Surrogate-model predictions

At the surrogate hybrid DFT (HSE06) level, gallium incorporated on the lanthanum sublattice adjacent to gallium incorporated on the lanthanum sublattice in hexagonal lanthanum sesquioxide in P-3m1 shows an association energy (> 0 is attractive) for Fermi level in the middle of the gap of 0.22 eV.
According to surrogate hybrid DFT (HSE06), vanadium in an interstitial position adjacent to beryllium in an interstitial position in gallium monoarsenide has an association energy (> 0 is attractive) for (Be_i–vanadium_i)⁰ from Be_i⁰ + vanadium_i⁰ of 0.86 eV.
According to surrogate hybrid DFT (HSE06), zirconium incorporated on the hafnium sublattice adjacent to phosphorus incorporated on the hafnium sublattice in monoclinic hafnium(IV) oxide in P21/c has an association energy (> 0 is attractive) for (P_Hf–Zr_Hf)⁻ from P_Hf⁻ + Zr_Hf⁰ of 0.05 eV.
According to ML-hybrid DFT (HSE06), a titanium-on-strontium antisite defect adjacent to rhenium incorporated on the titanium sublattice in tetragonal strontium titanium trioxide has an association energy (> 0 is attractive) for Fermi level in the middle of the gap of 0.05 eV.